Compound  Symmetry  System  Functional  Result
Ti5Ru7Sb3  R3m  (11-20) slab  an ML model of the study of adsorption in HSE06+D4 (starting from r²SCAN's structures)  ΔE_ads(CO) at the HSE06-D4 level -2.60 eV
Zr2ScSn2C2  P-3m1  (0001) slab  an ML model of the study of adsorption in HSE06+D4 (starting from r²SCAN's structures)  ΔE_ads(CO) at the HSE06-D4 level -0.40 eV
Sc3Ti2Sb3  P6_3/mcm  (11-22) slab  an ML model of the study of adsorption in HSE06+D4 (starting from r²SCAN's structures)  ΔE_Cl* (HSE06+D4) -3.13 eV
GeIrS4  I-4  (101) slab  ML-RPBE  *CH3 adsorption energy ΔE from RPBE 0.42 eV
TbNi2Te2  P4/nmm  (112) slab  an ML model of the study of adsorption in HSE06 (starting from r²SCAN's structures)  HSE06 adsorption energy of OH -0.80 eV
CuZr2O4  Cmcm  (130) slab  ML-RPBE  RPBE-calculated nitrogen adsorption energy ΔE_N* -0.81 eV
Y2Ni3CuGa4  P-4m2  (114) surface  an ML model of the study of adsorption in HSE06+D4 (starting from r²SCAN's structures)  ΔE_ads(CO) at the HSE06-D4 level -1.99 eV
L12 TiRh3  -  (111) slab  ML-RPBE  RPBE-calculated chlorine adsorption energy ΔE_Cl* -1.46 eV
BeSnAs2  I-42d  (110) slab  an ML model of the study of adsorption in HSE06 (starting from r²SCAN's structures)  adsorption energy E_ads of H at the HSE06 level -0.32 eV
MgInGa6  Pmm2  (021) slab  ML-r2SCAN meta-GGA  ΔE_H* (r2SCAN) 0.16 eV
CaZn2  Imma  (110) slab  ML-RPBE  RPBE-calculated oxygen adsorption energy ΔE_O* -1.41 eV
Nb2Zn2C  P6_3/mmc  (0001) slab  ML-r2SCAN meta-GGA  ΔE_O* (r2SCAN) -0.70 eV
Ni2PbSe2  P63/mmc  (0001) surface  ML-RPBE  *COOH adsorption energy ΔE from RPBE 0.41 eV
Al2Ga2SbAs3  P3c1  (11-20) surface  an ML model of the study of adsorption in HSE06+D4 (starting from r²SCAN+rVV10's structures)  ΔE_S* (HSE06+D4) -0.53 eV
Sr2GeO3  Pbcn  (310) slab  ML-RPBE  RPBE-calculated sulfur adsorption energy ΔE_S* -0.32 eV
Co3NiMo4As8  P1  (010) slab  ML-RPBE  RPBE-calculated carbon adsorption energy ΔE_C* 2.80 eV
Cd3TeSe2  Cc  (101) surface  an ML model of the study of adsorption in HSE06+D4 (starting from r²SCAN+rVV10's structures)  ΔE_ads(CO) at the HSE06-D4 level -0.29 eV
Sr2PtTe  Fm-3m  (100) slab  ML-RPBE  RPBE-calculated nitrogen adsorption energy ΔE_N* 1.09 eV
Co9Ga8Sb2  P4/mmm  (001) slab  ML-r2SCAN meta-GGA  ΔE_O* (r2SCAN) 1.91 eV
Ba2AgO3  Cmcm  (010) surface  ML-r2SCAN meta-GGA  ΔE_H* (r2SCAN) -0.95 eV
CuAs  P4/mmm  (101) slab  an ML model of the study of adsorption in HSE06 (starting from r²SCAN+rVV10's structures)  adsorption energy E_ads of S at the HSE06 level -0.01 eV
Sr2ReH6  Fm-3m  (111) surface  ML-RPBE  RPBE-calculated chlorine adsorption energy ΔE_Cl* -2.23 eV
MoPd  Pmma  (001) slab  ML-r2SCAN meta-GGA  ΔE_F* (r2SCAN) -0.72 eV
SrGa2As2  P-6m2  (30-31) slab  an ML model of the study of adsorption in HSE06+D4 (starting from r²SCAN+rVV10's structures)  ΔE_O* (HSE06+D4) -0.38 eV
Nb4MoSi5Sb5  P4/nmm  (001) slab  ML-RPBE  *CH3 adsorption energy ΔE from RPBE 0.87 eV
Ta5Sn3Be  P63/mcm  (10-10) surface  ML-BEEF-vdW, on RPBE's structures  ΔE_ads of H* (DFT, BEEF-vdW) -0.84 eV
Tl2BaSnTe4  I-42m  (110) slab  ML-RPBE  RPBE-calculated hydrogen adsorption energy ΔE_H* 0.91 eV
Nb8Au  I4/mmm  (101) surface  an ML model of the study of adsorption in HSE06 (starting from r²SCAN's structures)  HSE06 adsorption energy of CO -2.92 eV
ZrCo2Al5  I4/mmm  (105) surface  ML-RPBE  RPBE-calculated hydrogen adsorption energy ΔE_H* -0.63 eV
PrZrN2  Pmmn  (100) surface  ML-RPBE  RPBE-calculated hydrogen adsorption energy ΔE_H* -0.54 eV
CaAlGa3O7  Cmm2  (111) slab  ML-RPBE  RPBE-calculated nitrogen adsorption energy ΔE_N* 1.73 eV
Nb2Ga3BPb6  Cmmm  (001) slab  ML-RPBE  RPBE-calculated sulfur adsorption energy ΔE_S* -0.30 eV